Properties predicted by machine learning for real and hypothetical materials (not first-principles results)

We ran ML-r2SCAN+rVV10 on Mg2SrS3 (space group Imm2) and found that its average LTC at 300 K excluding isotope scattering, from r2SCAN Boltzmann transport calculations is 4.8 W m⁻¹ K⁻¹.
We ran ML-r²SCAN on Y4Sc2Se6S3 (space group P21/c) (at 300 K) and found that its phonon thermal conductivity of the isotopically pure crystal is 1.62 W m⁻¹ K⁻¹.
We ran ML-r²SCAN on Ca3In2P4 (space group C2/c) and found that its average LTC at 300 K excluding isotope scattering, from r2SCAN Boltzmann transport calculations is 1.51 W m⁻¹ K⁻¹.
When Na3Ba2PaS6 (space group C2/m) (at 300 K) is calculated with ML-r2SCAN+rVV10, the phonon thermal conductivity of the isotopically pure crystal is 1.62 W m⁻¹ K⁻¹.
When ordered InSb0.125P0.875 (space group F-43m) (at 300 K) is calculated with ML-r2SCAN+rVV10, the phonon thermal conductivity of the isotopically pure crystal is 26.0 W m⁻¹ K⁻¹.
When HfSi15C16 (space group I-43m) (temperature: 300) is calculated with ML-r²SCAN, the average LTC at 300 K excluding isotope scattering, from r2SCAN Boltzmann transport calculations is 139 W m⁻¹ K⁻¹.
When RbNa2YSi6O15 (space group Imma) (at 300 K) is calculated with ML-r²SCAN, the phonon thermal conductivity of the isotopically pure crystal is 1.77 W m⁻¹ K⁻¹.
We ran ML-r²SCAN on SrNb2O3(AsO4)2 (space group R-3c) and found that its average LTC at 300 K excluding isotope scattering, from r2SCAN Boltzmann transport calculations is 1.66 W m⁻¹ K⁻¹.
When KMoBiO6 (space group Ima2) (temperature: 300) is calculated with ML-r²SCAN, the average LTC at 300 K excluding isotope scattering, from r2SCAN Boltzmann transport calculations is 1.41 W m⁻¹ K⁻¹.
When Ag2Ba2USe5 (space group C2/m) (at 300 K) is calculated with ML-r²SCAN, the phonon thermal conductivity of the isotopically pure crystal is 0.88 W m⁻¹ K⁻¹.
We ran ML-r²SCAN on C4H6O3 (space group P21/c) (at 300 K) and found that its phonon thermal conductivity of the isotopically pure crystal is 1.73 W m⁻¹ K⁻¹.
When Ca2MgAsN (space group Cmc21) (at 300 K) is calculated with ML-r²SCAN, the phonon thermal conductivity of the isotopically pure crystal is 5.2 W m⁻¹ K⁻¹.
We ran ML-r²SCAN on SrCu3Ga2Ta2O12 (space group Pn-3) (at 300 K) and found that its phonon thermal conductivity of the isotopically pure crystal is 8.1 W m⁻¹ K⁻¹.
We ran ML-r²SCAN on Mg2Ni2PoS2O5 (space group Pnnm) (at 300 K) and found that its phonon thermal conductivity of the isotopically pure crystal is 5.2 W m⁻¹ K⁻¹.
When Rb2Zn2ThSiO4(AsO4)2 (space group I41/acd) (temperature: 300) is calculated with ML-r²SCAN, the average LTC at 300 K excluding isotope scattering, from r2SCAN Boltzmann transport calculations is 1.38 W m⁻¹ K⁻¹.
When Ba3Mg6Al10Te7O41 (space group C2) (at 300 K) is calculated with ML-r²SCAN, the phonon thermal conductivity of the isotopically pure crystal is 4.5 W m⁻¹ K⁻¹.
When Cs2Ga7SnGeAs3S7 (space group P-1) is calculated with ML-r²SCAN, the average LTC at 300 K excluding isotope scattering, from r2SCAN Boltzmann transport calculations is 1.63 W m⁻¹ K⁻¹.
We ran ML-r²SCAN on GaYO3 (space group R32) (at 300 K) and found that its phonon thermal conductivity of the isotopically pure crystal is 3.8 W m⁻¹ K⁻¹.
We ran ML-r2SCAN+rVV10 on Bi6TeSe6S2 (space group R3m) (at 300 K) and found that its phonon thermal conductivity of the isotopically pure crystal is 1.44 W m⁻¹ K⁻¹.
We ran ML-r²SCAN on ordered Ba0.5Sr1.5U2BeHg3O12 (space group P1) (at 300 K) and found that its phonon thermal conductivity of the isotopically pure crystal is 1.21 W m⁻¹ K⁻¹.
When Be2Ga2O5 (space group Pna21) (temperature: 300) is calculated with ML-r²SCAN, the average LTC at 300 K excluding isotope scattering, from r2SCAN Boltzmann transport calculations is 7.5 W m⁻¹ K⁻¹.
We ran ML-r²SCAN on Ca3LaBi3 (space group R3c) (temperature: 300) and found that its average LTC at 300 K excluding isotope scattering, from r2SCAN Boltzmann transport calculations is 1.37 W m⁻¹ K⁻¹.
We ran ML-r²SCAN on CrBiSe (space group P213) (at 300 K) and found that its phonon thermal conductivity of the isotopically pure crystal is 7.5 W m⁻¹ K⁻¹.
When ordered AgBSe0.5S1.5 (space group C2) (at 300 K) is calculated with ML-r²SCAN, the phonon thermal conductivity of the isotopically pure crystal is 1.30 W m⁻¹ K⁻¹.